compound & symmetry & case & method & remark & formation energy with the Fermi level at midgap [eV] \\
\hline
Sr$_{3}$CaGe$_{2}$ (strontium calcium germanide) & Ibam, orthorhombic & yttrium-on-strontium substitution, at the chemical potential limit most favorable to the defect & ML-r2SCAN with HSE06 band edges & further charges may be stable & 0.15 \\